Crystal  Space group  Functional  Static dielectric constant
SrSO4  P2/c  ML-HSE06  8
Ba3HfTi2Sn3O15  C2/c  ML-PBE0  23
CdRhS2Br  C2/m  ML-r2SCAN  15
FrRbLaYS4  P-1  ML-r²SCAN and r²SCAN+rVV10  12
K2Na3AuO4  C2/m  ML-r2SCAN  8
BaPb2P2  P-3m1  ML-r²SCAN and r²SCAN+rVV10  27
Ca16CdGe7Te24  Immm  ML-r²SCAN and r²SCAN+rVV10  59
Lu3FeO6  Cmc21  ML-r2SCAN  15
BaZnAlF7  P21/c  ML-r²SCAN+U and HSE06  9
Na3MoS3F3  R3  ML-r2SCAN  7
RbKAs  R-3m  ML-r²SCAN and r²SCAN+rVV10  10
Ba2ScNbO6  P1  ML-r2SCAN  41
K4Nb3Pd2Cl19  P21  ML-r²SCANh  7
KCl  Fm-3m  ML-r²SCAN and r²SCAN+rVV10  4.5
NaLiVO3  Pbam  ML-r²SCAN+U, with HSE06's ε∞  12
Zn3WO5  P-62c  ML-r2SCAN  20
Zr2(CN2)F6  P4/mbm  ML-r2SCAN  10
Li2Sn2Se5  R3m  ML-r2SCAN  16
Ni(H2PO2)2·6H2O  C2/c  ML-r²SCAN and r²SCAN+rVV10  4.7
FeTh2S5  C2/c  ML-r²SCAN and r²SCAN+rVV10  23
Nb3V3Ag2O16  Imma  ML-PBE0  50
MnGe2S6  C2  ML-r²SCAN+rVV10 and HSE06  11
MnVO3  C2/m  ML-PBEsol+U  23
LaAgSe2  P21/c  ML-r2SCAN  20
AlWN3  P-4c2  ML-r2SCAN  10
Hf2TiIr3BiSb2  I-4m2  ML-r²SCAN and r²SCAN+rVV10  23
SrBrF  P4/nmm  ML-r²SCAN and r²SCAN+rVV10  8
Al2TiO5  C2/c  ML-r2SCAN  32
Na2YScS4  R-3m  ML-r2SCAN  14
Sr(N3)F  P-6m2  ML-PBE0  8
MgBe3Si4As8  P-4  ML-r²SCANh  10
NdCoB5O10  P21/c  ML-r²SCAN+U and HSE06  9